Estimates, from a fitted model

Columns: ML-estimated modulus of elasticity [GPa]; ML-estimated melting point [K]; ML-estimated thermal conductivity λ [W/(m K)]; ML-estimated θ_D [kelvins]
Pt2 Ti1 [P6/mmm]: 241 2078 23.3 311
C3.58Sn0.42N0.95: 41.3 823 7.8 320
Bi1 La1 O1 S1 Te1: 66 1378 1.16 195
YB5.428Ge0.472: 267 2558 32.5 749
Co2 Ir2 Pr1: 147 1699 12.1 230
Hf0.88W0.12C: 455 3704 21.6 548
NbCu2: 202 1419 56 381
Er1 Rh1 Sb3: 109 1429 8.0 244
KAg3H6C11N9: 16.6 464 1.26 202
Al1 Ni2 O1: 172 1637 30.1 395
ScNi4Cd: 176 1475 31.0 366
Fe2 O7 Sm2 Sr1: 188 1968 3.73 448
C3 Hf1 Ni1 W1: 362 2299 14.3 490
Si0.9Ni2Ge0.1O4: 229 1947 6.6 660
Al1 Nb1 Ti2: 133 1760 17.1 361
Ba3 K4 S4: 27.2 1325 3.14 190